Estimated by a model fitted to DFT

cubic HfRu (111) on top of orthorhombic CoGe$_2$ (111) by ML-r2SCAN+rVV10 -> interfacial work of separation 3.87 J m-2
Pm-3m TmTl(110) on P63/mmc NiSb(10-11) by ML-r2SCAN+rVV10 -> interfacial work of separation 2.54 J m-2